compound	symmetry	system	method	remark	result
DyCr₄Mn₂Ge₆	Cmm2	-	ML-DFT-r2SCAN	-	formation energy from the elements -0.2 eV per atom
Ca₂MgFe(CS₃)₄	P1̄	-	ML-r2SCAN+U and HSE06	-	total (electronic + ionic) dielectric constant 9
ZnIrF₆	R3̄	-	ML-r2SCAN and HSE06	-	clamped-ion dielectric permittivity ε(∞) 2.7
CsV₃O₆(SeO₃)₂	P6₃	-	ML-DFT-HSE06	-	estimated band gap E_g 3.9 eV
amorphous Ta50Si31Ti11Y8 oxynitride with 31% N	-	-	ML-DFT-r2SCAN	a learned potential made the glass	estimated band gap (tail states included) 2.4 eV
Mo₃V on top of amorphous HfO₂	-	-	ML-DFT-r2SCAN	a learned potential made the glass; this method failed a lab check	effective work function 3.8 eV
Ba₂La₂Ni₂Te₃O₁₆	R3̄	-	ML-r2SCAN+U	without LO-TO splitting	highest-frequency Γ mode without LO–TO splitting 736 cm^-1
SCu₃Co₂	P222	-	ML-DFT-r2SCAN	-	formation energy from the elements 0.0 eV per atom
amorphous In₀.₇₃Zn₀.₂Mg₀.₀₇O₁.₃₆	-	-	ML-r2SCAN+rVV10	a learned potential made the glass	volumetric mass density 6.5 g/cm³
Ca2GeO4	Fd-3m	Ge and Ca on each other's sites, charge: 0	ML-DFT-r2SCAN	-	close anti-site pair energy 2.7 eV
diselenium pentoxide	P2₁2₁2	-	ML-DFT-HSE06	-	formation energy from the elements -0.5 eV per atom
Zr₂Co₂Au(210)	P4/mbm	-	ML-DFT-r2SCAN	-	work function Φ 4.0 eV
MnCo₂Ga₄	Cc	-	ML-DFT-r2SCAN	-	K_0 118 GPa
SrCa₁₀Y₂N₂O₁₁	I4₁/amd	-	ML-r2SCANh	-	estimated band gap E_g 2.6 eV
TiNbAl₆(101)	P4/mmm	-	ML-DFT-r2SCAN	-	work function Φ 4.4 eV
Cs3Na3Fe5CoAs6	C222	-	ML-DFT-r2SCAN	-	formation energy from the elements -0.4 eV per atom